Estimated by a model fitted to DFT

At the ML-predicted r2SCAN+rVV10 level, L12 Ni<sub>3</sub>Si(111) covered by hexagonal HfB<sub>2</sub>(10-11) shows a work of separation of 4.1 J/m².